# Output of a DFT surrogate for known or invented materials (not first-principles results)

[ML-r2SCAN+rVV10 with HSE06 band edges] copper indium diselenide (110) deposited on tetragonal barium titanate (100): VBM of CuInSe2 relative to BaTiO3 = 2.36 eV
[an ML model of an optimally tuned hybrid with spin-orbit coupling] BaMgSn3SeS4 (space group Pm): estimated band-gap energy = 1.66 eV